Estimated by a model fitted to DFT

Q: What does ML-estimated HSE06 give for Sn on Si's site next to a vacancy of O in alpha-quartz SiO2 (P3221)?
A: The E_b for Sn_Si (q = -1) + Va_O (q = 0) ⇌ (Sn_Si–Va_O) (q = -1) (energy cost of separating the pair) is 1.89 eV.